None of the values below was calculated or measured; each is a machine-learned estimate of what the named method would yield. Some random noise has been added.

Modelling NiAl(110) on NiSi₂(110) with F at 3/4 monolayer coverage trapped beneath the film (remark: not checked against measurements) with estimated r²SCAN, one finds that the work of separation is 0.1 J m⁻².
With exchange and correlation described by estimated r2SCAN+rVV10, the relaxed film-substrate work of separation for an interface holding 6.6 atoms of C per square nanometre between Al(001) and VN(001) (remark: this method has passed no lab check, and failed one on pairs that react) is 0.9 J m⁻².
The relaxed work of separation (impurity left on the energetically preferred surface) that estimated r2SCAN+rVV10 assigns to the Cr(110)/tetragonal zirconia-structured HfO₂(101) interface after the addition of 7.1 atoms of S per square nanometre (remark: this method failed a lab check: a work of adhesion's change between two substrates) is 0.5 J m⁻².
Modelling the Ag(111)/PtCoO₂(011̄2) interface after the addition of 4.6e14 atoms/cm² of O (remark: this method has passed no lab check, and failed one on pairs that react) with estimated r2SCAN+rVV10, one finds that the relaxed separation work (lower of the values for leaving the impurity on the film or on the substrate) is 2.0 J m⁻².
Estimated r²SCAN relaxed separation energy per unit area for Zn(0001) bonded to LaScO₃(100) with 8.0e14 H atoms per square centimetre in between (remark: not checked against measurements): 0.3 J m⁻².
For the Bi(0001)/baddeleyite-structured ZrO₂(001) junction incorporating F at 12.1 atoms per nm² (remark: not checked against measurements), estimated r²SCAN gives the relaxed interfacial work of separation as about 0.9 J m⁻².
The estimated r2SCAN+rVV10 functional places the relaxed adhesion energy (work per area to split the interface, minimized over which surface keeps the impurity) for W(110)/ZrC(001) with F at a dose of 1.4e15 cm^-2 between film and substrate (remark: this method has passed no lab check, and failed one on pairs that react) at 1.2 J m⁻².
For Cr(110)/VN(110) with O at 11.3 atoms per nm² between film and substrate (remark: this method has passed no lab check, and failed one on pairs that react), estimated r2SCAN+rVV10 gives the impurity-modified work of separation as about 1.7 J m⁻².
Density functional theory with estimated r2SCAN+rVV10 puts the relaxed separation energy per unit area for the Au(111)/Nb₂O₅(111) boundary decorated with 8.9 atoms/nm² of S (remark: this method failed a lab check: a work of adhesion's change between two substrates) at 0.27 J m⁻².
With estimated r²SCAN, the relaxed separation work for Sn(100) on V-terminated SrVO₃(001) with C impurities at 2.7e14 cm⁻² trapped beneath the film (remark: not checked against measurements) is about 0.3 J m⁻².
In estimated r2SCAN+rVV10, the relaxed work of separation (impurity left on the energetically preferred surface) associated with the Ru(0001)/SnO₂(110) stack with B at a coverage of 2/3 ML between the layers (remark: this method failed a lab check: a work of adhesion's change between two substrates) is 2.98 J m⁻².
As for an overlayer of Ni(111) on Hf-terminated SrHfO₃(101) with 9.0 atoms/nm² of Cl at the buried interface (remark: this method failed a lab check: a work of adhesion's change between two substrates), the relaxed separation work with estimated r2SCAN+rVV10 comes out at about 0.7 J m⁻².
For an overlayer of Ir(111) on Pt-terminated PtCoO₂(0001) with Cl at 0.43 monolayer coverage at the buried interface (remark: not checked against measurements), the estimated r²SCAN work of separation (relaxed, with the impurity staying on whichever surface gives the lower energy) is about 0.41 J m⁻².
The estimated r2SCAN+rVV10 data give the work of separation after relaxation for Hf-terminated HfB₂(0001) covered first with 10.1 N atoms per square nanometre and then with Zr(0001) (remark: this method has passed no lab check, and failed one on pairs that react) as 4.30 J m⁻².
Estimated r2SCAN+rVV10 work of separation for the Sn(100)/ε-TaN-structured TaN(101̄1) interface after the addition of 1.2e15 atoms/cm² of Mg (remark: this method has passed no lab check, and failed one on pairs that react): 1.94 J m⁻².
At the estimated r2SCAN+rVV10 level, the film-substrate work of separation (including relaxation, with the impurity remaining on the surface where it is more stable) for Ba(110) in contact with TiC(110) across an interface containing 5.7e14 atoms/cm² of S (remark: this method has passed no lab check, and failed one on pairs that react) is 1.3 J m⁻².
Evaluating the work of separation for the Au(111)/NbC(110) interface with Cl at an areal density of 11.1 nm^-2 (remark: not checked against measurements) with estimated r²SCAN gives 0.7 J m⁻².
System: the Ir(111)/CaWO₄(001) junction incorporating Mg at an areal density of 6.1 nm^-2 (remark: this method failed a lab check: a work of adhesion's change between two substrates); functional: estimated r2SCAN+rVV10; work of separation (relaxed, with the impurity staying on whichever surface gives the lower energy): 1.3 J m⁻².
